# Learned estimates of DFT results

orthorhombic MnMo2TeO8 (Cmmm, No. 65), at 300 K / ML-r2SCAN+U / lattice thermal conductivity κ_l in the c direction: 12.6 W/m-K